{"compound": "SrCl2(111) (Fm-3m) on top of Na3P(0001) (P63/mmc), fit 2", "method": "ML-r2SCAN+rVV10", "remark": "this method failed a lab check", "work of separation per unit area [J/m^2]": 0.21}